Surrogate-model predictions

cubic O3Y2, P_Y–Nb_Y center / ML-estimated hybrid DFT (HSE06) (remark: shallow levels aren't counted) / E_CBM - E(0/+): 1.52 eV
hexagonal boron nitride, zinc atom occupying a boron lattice site next to a selenium atom occupying a nitrogen lattice site / ML-predicted hybrid DFT (HSE06) / binding energy (positive = bound) for neutral pair from neutral constituents: 5.1 eV
GaAs (F-43m), Pd migration by the interstitial mechanism, zinc-blende, charge 0 / estimated DFT (r2SCAN) / migration barrier: 0.3 eV
OZn, diffusion of interstitial Co, q=+3 / ML-estimated hybrid DFT (HSE06) / migration barrier: 1.39 eV